Estimates, from a fitted model

For each compound: ML-estimated thermal conductivity [W m⁻¹ K⁻¹]; ML-estimated modulus of compression [gigapascals]
Lu0.46Tm0.54H3, 4.59 84
Re₃Se₃.₂S₀.₈Cl, 1.07 29.6
NdSbSe₂O, 1.47 61
AgBiCl₂O, 0.470 46.2
CoTeCl₂SO₇, 1.87 26.3
ZnVSe₃, 1.23 43.4
YbBe2As3, 5.00 81
ZrIrPb (F4̄3m, cubic), 4.67 149